monoclinic Rb₂PaBr₆ (rubidium protactinium bromide) (space group No. 14) by ML-r2SCAN+rVV10 -> mean electron mass 24.2 electron masses
triclinic C₆H₁₂N₂O₃ (space group No. 2) by ML-r2SCAN+rVV10 -> mean electron mass 5.6 electron masses
C10H8CuN2O6Cr2 (space group P-1) by ML-r2SCAN+rVV10 -> mean electron mass 26.0 electron masses
Sr3AsFCl2 (space group P-1) by ML-r2SCAN+rVV10 -> mean electron mass 0.51 electron masses
tetragonal MgCaS₂ (magnesium calcium sulfide) (space group No. 123) by ML-r2SCAN+rVV10 -> mean electron mass 0.38 electron masses
HgTa4O11 (space group C2/c) by ML-r²SCAN -> mean electron mass 1.32 electron masses
NaFeAlH6 (space group P312) by ML-r2SCAN+rVV10 -> mean electron mass 1.15 electron masses
triclinic FrRh(SO₄)₂ (space group No. 2) by ML-r²SCAN -> mean electron mass 3.7 electron masses
hexagonal KAs₄O₆At (space group No. 191) by ML-r2SCAN+rVV10 -> mean electron mass 0.45 electron masses
Tl3MnBr5 (space group I4/mcm) by ML-r2SCAN+U+rVV10 -> mean electron mass 1.02 electron masses
monoclinic LaGaTiO₅ (lanthanum gallium titanium oxide) (space group No. 15) by ML-r²SCAN -> mean electron mass 1.65 electron masses
Ta2Cu2SnPS4F7 (space group C2/c), carriers: electrons by ML-HSE06 with spin-orbit coupling where it matters -> mean electron mass 1.59 electron masses
CeThP2Te (space group I4mm) by ML-r²SCAN -> mean electron mass 10.3 electron masses
monoclinic C₈H₁₈S₂O (space group No. 15) by ML-r2SCAN+rVV10 -> mean electron mass 2.68 electron masses
orthorhombic CoCu₂WO₅ (cobalt copper tungsten oxide) (space group No. 59) by ML-r2SCAN+U -> mean electron mass 1.52 electron masses
Sn16PoS31 (space group R3m) by ML-r²SCAN -> mean electron mass 0.40 electron masses
monoclinic Hf₂ON₂ (space group No. 12) by ML-r²SCAN -> mean electron mass 0.79 electron masses
K2Na3TlCl6 (space group C2/m) by ML-r2SCAN+rVV10 -> mean electron mass 0.94 electron masses
tetragonal PbCu₂Cl₈ (lead copper chloride) (space group No. 97) by ML-r2SCAN+rVV10 -> mean electron mass 4.8 electron masses
trigonal Rb₃CaMn₂F₉ (rubidium calcium manganese fluoride) (space group No. 164) by ML-r2SCAN+U -> mean electron mass 0.51 electron masses
monoclinic Sn₃Bi₄As₂O₁₂ (space group No. 8) by ML-r²SCAN -> mean electron mass 0.71 electron masses
orthorhombic zinc chloride (ZnCl₂) (space group No. 62) by ML-r2SCAN+rVV10 -> mean electron mass 0.42 electron masses
rhombohedral Gd₂Th₂UO₁₀ (gadolinium thorium uranium oxide) (space group No. 166) by ML-r²SCAN -> mean electron mass 5.3 electron masses
SrLa2Te4 (space group Fm-3m) by ML-r²SCAN -> mean electron mass 0.53 electron masses
cubic HfMgF₆ (hafnium magnesium fluoride) (space group No. 225) by ML-r²SCAN -> mean electron mass 2.44 electron masses
orthorhombic Na₂LiCaCl₅ (sodium lithium calcium chloride) (space group No. 36) by ML-r2SCAN+rVV10 -> mean electron mass 0.67 electron masses
triclinic C₁₉H₁₅F₃Sb₂ (space group No. 2) by ML-r2SCAN+rVV10 -> mean electron mass 3.7 electron masses
monoclinic NdNaS₂ (neodymium sodium sulfide) (space group No. 14) by ML-r²SCAN -> mean electron mass 0.69 electron masses
RbCuMo2O8 (space group P-3) by ML-r²SCAN -> mean electron mass 13.0 electron masses
SrBaSiO4 (space group P21/m) by ML-r²SCAN -> mean electron mass 0.49 electron masses
SrAg2F6 (space group Cmcm) by ML-r²SCAN -> mean electron mass 10.6 electron masses
cubic Mg₃Cd₇Co₁₄WO₃₄ (space group No. 227) by ML-r2SCAN+rVV10 -> mean electron mass 1.19 electron masses